Machine-learning estimates, not calculations

Compound & Space group & Case & Functional & Remark & (3+/2+) thermodynamic transition level above the valence band edge [eV] \\
\hline
monoclinic hafnium oxide & P2$_1$/c, No. 14 & magnesium incorporated on the hafnium sublattice neighboring manganese in an interstitial position (Mg$_{Hf}$–Mn$_{i}$) & estimated HSE06 & shallow levels aren't counted & 0.99 \\